Compound & Symmetry & Functional & Energy separation between the two highest valence bands [eV] \\
\hline
CaCuP2O7 & P-1 & ML-DFT-r2SCAN & 0.009 \\